Machine-learning estimates, not calculations

compound & theory & remark & work of separation [J/m²] \\
\hline
Fm-3m ScSe(100) on I4mm Pb2ZrTiO6(110) [perovskite (100)] & ML-r2SCAN+rVV10 & this method failed a lab check: work of separation & 0.9 \\
tetragonal CuAl2(110)/B2 LiTl(110) junction & ML-r2SCAN+rVV10 & - & 1.44 \\
orthorhombic YGe3(021)/rhombohedral Ni3S2(01-12) junction & ML-r2SCAN+rVV10 & - & 2.34 \\
cubic Ir(110)/cubic CaTe(100) junction & ML-r2SCAN+rVV10 & this method failed a lab check: work of separation & 1.91 \\
D03 Fe3Si(100)/cubic perovskite RbGeI3(100) junction & ML-r2SCAN+rVV10 & this method failed a lab check: work of separation & 1.28 \\
Pm-3m ScPt3(111) on P63/mmc La(0001) & ML-r2SCAN+rVV10 & - & 3.42 \\
cubic Nb3Al2C(110)/cubic Cs2SnCl6(110) junction & ML-r2SCAN+rVV10 & this method failed a lab check: work of separation & 1.33 \\
orthorhombic Ir3Si4(100)/defect chalcopyrite ZnAl2Se4(100) junction & ML-r2SCAN+rVV10 & this method failed a lab check: work of separation & 1.08 \\